According to ML-r2SCAN with HSE06 band edges, PdSn3 on Si(110), with segregated Sb (remark: this method failed a lab check) has a Schottky barrier to the valence band of 0.6 eV. At the ML-r2SCAN with HSE06 band edges level, PdGa on AlGaN2(000-1) (remark: this method failed a lab check) shows a Schottky barrier to the valence band of 1.7 eV. According to ML-r2SCAN with HSE06 band edges, the interface between Ni3Al and Ge (110) (remark: this method failed a lab check) has a Schottky barrier to the valence band of 0.1 eV. At the ML-r2SCAN with HSE06 band edges level, the interface between TiRu and Si (001) (remark: this method failed a lab check) shows a Schottky barrier to the valence band of 0.7 eV. At the ML-r2SCAN with HSE06 band edges level, the interface between YPd3 and ZnO (0001) (remark: this method failed a lab check) shows a Schottky barrier to the valence band of 3.0 eV. According to ML-r2SCAN with HSE06 band edges, the interface between TaIr and O-terminated diamond (110) (remark: this method failed a lab check) has a Schottky barrier to the valence band of 2.1 eV. At the ML-r2SCAN with HSE06 band edges level, the interface between TiAl2 and AlP (001) (remark: this method failed a lab check) shows a Schottky barrier to the valence band of 1.8 eV. According to ML-r2SCAN with HSE06 band edges, the interface between Ti3Rh5 and InP (110) (remark: this method failed a lab check) has a Schottky barrier to the valence band of 1.0 eV. According to ML-r2SCAN with HSE06 band edges, the interface between La3In and ZnTe (001) (remark: this method failed a lab check) has a Schottky barrier to the valence band of 1.4 eV. At the ML-r2SCAN with HSE06 band edges level, the interface between Nb3Au and ZnO (0001) (remark: this method failed a lab check) shows a Schottky barrier to the valence band of 3.2 eV. According to ML-r2SCAN with HSE06 band edges, the interface between Nb3In and BeTe (110) (remark: this method failed a lab check) has a Schottky barrier to the valence band of 0.7 eV. At the ML-r2SCAN with HSE06 band edges level, the interface between La2Sn5 and InAlP2 (001) (remark: this method failed a lab check) shows a Schottky barrier to the valence band of 1.3 eV. At the ML-r2SCAN with HSE06 band edges level, the interface between Er3Si5 and O-terminated diamond (001) (remark: this method failed a lab check; 4f levels left out) shows a Schottky barrier to the valence band of 1.9 eV. According to ML-r2SCAN with HSE06 band edges, the interface between ZrPd3 and 3C-SiC (001) (remark: this method failed a lab check) has a Schottky barrier to the valence band of 1.5 eV. According to ML-r2SCAN with HSE06 band edges, the interface between Ti5Sn3 and c-BN (110) (remark: this method failed a lab check) has a Schottky barrier to the valence band of 2.8 eV. According to ML-r2SCAN with HSE06 band edges, the interface between TiOs and Si (110), with segregated La (remark: this method failed a lab check) has a Schottky barrier to the valence band of 0.7 eV.